Estimates, from a fitted model

Columns: ML-estimated bandgap [electronvolts]; ML-estimated bulk modulus B [GPa]; ML-estimated atomic volume [Å³ per atom]
Cs0.12Rb1.88TiCu2S4 = 2.19 35.1 23.1
InHg3Se4Cl = 1.84 29.3 27.4
LaAl3(BO3)4 = 7.28 180 9.28
zirconium thallium lead oxide (ZrTl2PbO4) (C2/c, monoclinic) = 2.54 44.2 18.30
Na2Zn3(WS4)2 = 1.99 33.6 21.4
Li2CdSi0.05Ge0.95Se4 = 2.22 41.0 24.3
Zn6BiB3S12 = 2.34 47.2 19.67
Cs3SBr = 3.65 14.3 41.8
BiSbS2Br2 = 1.95 25.2 26.5
europium zinc selenide (Eu0.04Zn0.96Se) = 2.66 62 23.1
Na2Cd0.96Hg0.04SnS4 = 2.53 29.1 26.1
C0.15Si0.85 = 0.93 117 16.59
Ni3Sb2S8 = 0.82 44.8 18.79
zinc arsenide (ZnAs4) = 0.88 54 22.2
strontium aluminum chromium oxide (SrAlCr2O6) = 1.91 143 11.15
tantalum iron sulfide (TaFeS4) = 0.87 49.0 18.59
Ba0.5Ca1.5ZnWO6 = 3.59 137 12.27
RbAsS2 = 2.41 14.4 29.3
sodium zinc cadmium arsenide (NaZn0.7Cd0.3As) = 0.89 39.9 21.5
Al0.3Ga0.7As0.83N0.17 = 1.32 85 20.4
Rb2SiB4O9 (P21, monoclinic) = 6.91 49.8 12.83
CdSe0.8O0.2 = 1.57 58 25.2
strontium indium iodide (SrIn2I2) = 1.87 21.5 37.1
Ca2CoTaO6 = 2.13 178 11.25
manganese chloride (Mn7Cl10) = 4.43 25.6 22.9
Ba0.8Ca0.2SO4 = 8.01 53 14.16
Cu3VS3.68O0.32 = 1.32 47.6 19.13
aluminum iron bromide (Al0.15Fe0.85Br3) = 1.87 13.3 29.7
aluminum scandium nitride (Al0.89Sc0.11N) = 5.55 190 10.79
Cd2GeS4 = 2.67 44.4 23.4
sodium potassium chloride (Na0.98K0.02Cl) = 8.40 25.0 22.6
H2Mn3ZnO8 = 1.65 132 9.36